Estimated by a model fitted to DFT

{"formula": "monoclinic TaSe3(001) grown on Chevrel-phase Mo3Te4(11-20)", "xc": "estimated r2SCAN+rVV10", "work of separation [J/m2]": 0.4}
{"formula": "tetragonal ZrAl3(101) grown on hexagonal Ti2GaC(0001)", "xc": "estimated r2SCAN+rVV10", "work of separation [J/m2]": 3.63}
{"formula": "orthorhombic CuTe(001) grown on triclinic Mg2V2O7(010)", "xc": "estimated r2SCAN+rVV10", "remark": "this method failed a lab check: work of separation", "work of separation [J/m2]": 0.32}
{"formula": "orthorhombic Cu3Ge(001) grown on cubic Ge(110)", "xc": "estimated r2SCAN+rVV10", "remark": "this method failed a lab check: work of separation", "work of separation [J/m2]": 1.86}
{"formula": "cubic TmMg(110) grown on body-centered cubic Na(111)", "xc": "estimated r2SCAN+rVV10", "work of separation [J/m2]": 0.89}
{"formula": "hexagonal Ru(10-10) grown on cubic ScNiSb(110)", "xc": "estimated r2SCAN+rVV10", "remark": "this method failed a lab check: work of separation", "work of separation [J/m2]": 3.61}
{"formula": "Cmcm YSi(111) on Fm-3m GeTe(100)", "xc": "estimated r2SCAN+rVV10", "remark": "this method failed a lab check: work of separation", "work of separation [J/m2]": 1.37}
{"formula": "hexagonal Sr(0001) grown on cubic HfW2(100)", "xc": "estimated r2SCAN+rVV10", "work of separation [J/m2]": 2.28}
{"formula": "cubic Laves phase MgCu2(111) grown on tetragonal CdGeAs2(110)", "xc": "estimated r2SCAN+rVV10", "remark": "this method failed a lab check: work of separation", "work of separation [J/m2]": 1.73}
{"formula": "cubic Fe(100) grown on tetragonal TiAlN2(001) [rock salt (100)]", "xc": "estimated r2SCAN+rVV10", "work of separation [J/m2]": 4.97}
{"formula": "Pm-3m LaZn(100) on I-4 Cu2ZnSnS4(100)", "xc": "estimated r2SCAN+rVV10", "remark": "this method failed a lab check: work of separation", "work of separation [J/m2]": 2.95}
{"formula": "Fm-3m Al(110) on R-3m RbHoS2(0001)", "xc": "estimated r2SCAN+rVV10", "remark": "this method failed a lab check: work of separation", "work of separation [J/m2]": 0.23}
{"formula": "Pm-3m Ti3AlN(110) on P6/mmm BaAg5(0001)", "xc": "estimated r2SCAN+rVV10", "work of separation [J/m2]": 2.61}
{"formula": "enargite-type Cu3PSe4(010) grown on monoclinic GdNbO4(110)", "xc": "estimated r2SCAN+rVV10", "work of separation [J/m2]": 0.56}
{"formula": "cubic BaF2(110) grown on SiC(110) [F-43m]", "xc": "estimated r2SCAN+rVV10", "work of separation [J/m2]": 1.32}
{"formula": "orthorhombic BaAg2(011) grown on rutile-type RuO2(100)", "xc": "estimated r2SCAN+rVV10", "work of separation [J/m2]": 2.06}
{"formula": "A15 W(111) grown on hexagonal Ho(10-11)", "xc": "estimated r2SCAN+rVV10", "work of separation [J/m2]": 4.08}
{"formula": "CaF2-type NiSi2(111) grown on tetragonal Mn2Au(001)", "xc": "estimated r2SCAN+rVV10", "work of separation [J/m2]": 3.09}
{"formula": "C2/m Ni3Sn4(100) on Pnma Sr2Si(001)", "xc": "estimated r2SCAN+rVV10", "remark": "this method failed a lab check: work of separation", "work of separation [J/m2]": 1.93}
{"formula": "Im-3m Mo(111) on R-3m RbPrSe2(0001)", "xc": "estimated r2SCAN+rVV10", "remark": "this method failed a lab check: work of separation", "work of separation [J/m2]": 0.55}
{"formula": "Im-3m V(111) on Fm-3m Al(100)", "xc": "estimated r2SCAN+rVV10", "work of separation [J/m2]": 3.77}
{"formula": "L12 Ni3Si(110) grown on cubic Fe(100)", "xc": "estimated r2SCAN+rVV10", "work of separation [J/m2]": 4.47}
{"formula": "tetragonal TaMoN(001) grown on cubic ScAuSn(100)", "xc": "estimated r2SCAN+rVV10", "remark": "this method failed a lab check: work of separation", "work of separation [J/m2]": 1.2}
{"formula": "Pu2C3-type Y2C3(100) grown on tetragonal BaNb7O9(001)", "xc": "estimated r2SCAN+rVV10", "work of separation [J/m2]": 1.7}